Surrogate-model predictions

Cmcm Sr2Ta2O7(010) on P63/mmc SrIn2P2(10-10) | surrogate r2SCAN+rVV10 | interfacial work of separation: 0.6 J m⁻²
orthorhombic Ca<sub>2</sub>SnO<sub>4</sub>(101)/cubic CdF<sub>2</sub>(110) | surrogate r2SCAN+rVV10 | interfacial work of separation: 1.3 J m⁻²
cubic TmAu(100)/orthorhombic Ti<sub>2</sub>Se(100) | surrogate r2SCAN+rVV10 | interfacial work of separation: 3 J m⁻²
hexagonal Ti<sub>3</sub>Se<sub>4</sub>(10-10)/orthorhombic TiSi(001) | surrogate r2SCAN+rVV10 | interfacial work of separation: 1.7 J m⁻²
tetragonal Nb<sub>4</sub>O<sub>5</sub>(201)/rhombohedral RbLaO<sub>2</sub>(0001) | surrogate r2SCAN+rVV10 (remark: this method failed a lab check: work of separation) | interfacial work of separation: 0.3 J m⁻²
cubic CoAl(100)/cubic Cr<sub>3</sub>Si(100) | surrogate r2SCAN+rVV10 | interfacial work of separation: 5.5 J m⁻²
Cmcm ScGe2(021) on Fm-3m Pt(100) | surrogate r2SCAN+rVV10 | interfacial work of separation: 4.1 J m⁻²
hexagonal WC(10-10)/orthorhombic Mo<sub>2</sub>C(101) | surrogate r2SCAN+rVV10 | interfacial work of separation: 4.9 J m⁻²
orthorhombic MgGeN<sub>2</sub>(100)/orthorhombic AlInN<sub>2</sub>(010) [wurtzite (10-10)] | surrogate r2SCAN+rVV10 | interfacial work of separation: 3.6 J m⁻²
monoclinic Cu<sub>6</sub>Sn<sub>5</sub>(110)/tetragonal TiAl(101) | surrogate r2SCAN+rVV10 | interfacial work of separation: 2.7 J m⁻²
P4/mmm FePt(100) on P63/mmc Ru(10-10) | surrogate r2SCAN+rVV10 | interfacial work of separation: 4.4 J m⁻²
TiSi<sub>2</sub>(001) (Cmcm)/orthorhombic CrB<sub>4</sub>(100) | surrogate r2SCAN+rVV10 | interfacial work of separation: 3.9 J m⁻²
Fm-3m Al(110) on I-42d CuGaSe2(101) | surrogate r2SCAN+rVV10 (remark: this method failed a lab check: work of separation) | interfacial work of separation: 1.1 J m⁻²
rhombohedral KTbS<sub>2</sub>(10-14)/cubic Li<sub>2</sub>Se(110) | surrogate r2SCAN+rVV10 | interfacial work of separation: 0.5 J m⁻²
Im-3m Ra(110) on Cmcm Nb2B3(010) | surrogate r2SCAN+rVV10 | interfacial work of separation: 1.3 J m⁻²
orthorhombic CrB<sub>4</sub>(001)/trigonal PtSe<sub>2</sub>(0001) | surrogate r2SCAN+rVV10 | interfacial work of separation: 1.2 J m⁻²